calcium lanthanum nickel antimonide (CaLaNi2Sb2) [P63/mmc] by ML-DFT-r2SCAN -> transverse sound speed 2.3 km/s
C9H14O4S [P-1] by ML-r2SCAN + SOC -> conduction spin splitting coefficient α 0.000 eV Å
Ti2ZnIr2AgGa2 [P-4m2] by ML-DFT-r2SCAN -> mean field temperature 96 K
Sr14Al8Zn5Ga21Au32 [P-6m2] by ML-DFT-r2SCAN -> formation energy with spin-orbit coupling -0.6 eV/atom